# Machine-learning estimates for possibly hypothetical materials (not simulated directly)

According to ML-r²SCAN+rVV10, amorphous Al57La22B13Si8 oxynitride with 31% N (remark: a learned potential made the glass) has a Young's modulus of 117 GPa. According to ML-r²SCAN+rVV10, a-Ti₀.₃Te₀.₁₆Se₀.₅₄ (remark: a learned potential made the glass) has a Young's modulus of 34.6 GPa. According to ML-r²SCAN+rVV10, a-Zr₀.₇₉Ti₀.₁₃Al₀.₀₈O₁.₉₆ (remark: a learned potential made the glass) has a Young's modulus of 140 GPa. According to ML-r²SCAN+rVV10, a-Ga₀.₁₂As₀.₂₉Sb₀.₃₉Se₀.₂ (remark: a learned potential made the glass) has a Young's modulus of 33.9 GPa. According to ML-r²SCAN+rVV10, amorphous tantalum oxynitride (N/(N+O) = 0.5) (remark: a learned potential made the glass) has a Young's modulus of 138 GPa. According to ML-r²SCAN+rVV10, a-Ge₀.₅₅Al₀.₄₅O₁.₇₈ (remark: a learned potential made the glass) has a Young's modulus of 92 GPa. At the ML-r²SCAN+rVV10 level, a-Sn₀.₈₁Ga₀.₁Si₀.₀₉O₁.₉₅ (remark: a learned potential made the glass) shows a Young's modulus of 121 GPa. At the ML-r²SCAN+rVV10 level, amorphous silicon lutetium oxynitride (Lu/(Si+Lu) = 0.39, N/(N+O) = 0.22) (remark: a learned potential made the glass) shows a Young's modulus of 110 GPa.